At the ML-r²SCAN level, amorphous Mg39Ti32Mo29 oxide (remark: a learned potential made the glass) shows a static relative permittivity of 17.2.

According to ML-r2SCAN+rVV10 with HSE06 band edges, TlCl (110) [Pm-3m] deposited on AlP (100) [F-43m] has a valence-band offset (TlCl minus AlP) of -1.08 eV.

At the ML-r2SCAN+rVV10 level, Si13H16BNO2 in No. 15 shows a ΔEf of -0.25 eV/atom.

According to ML-r2SCAN+rVV10, a neutral vacant Po site (Va(Po)) in Cu9ZnNb3K2Po14 in No. 2 (Po-rich growth conditions) has a defect formation enthalpy ΔHf of 2.46 eV.

At the ML-r²SCAN level, amorphous Zr46Al35Hf19 oxynitride with 10% N (remark: a learned potential made the glass) shows a static relative permittivity of 18.7.

According to ML-r2SCAN+rVV10, amorphous hafnium niobium silicon oxide (Nb/(Hf+Nb+Si) = 0.38, Si/(Hf+Nb+Si) = 0.07) (remark: a learned potential made the glass) has a density of 6.79 g cm⁻³.

At the ML-r²SCAN level, YbFe2As2 in I4/mmm shows a bulk modulus B0 of 70 GPa.

According to ML-r²SCAN, Cd4Mg10Te3SeS10 in No. 87 has a G-modulus of 31.1 GPa.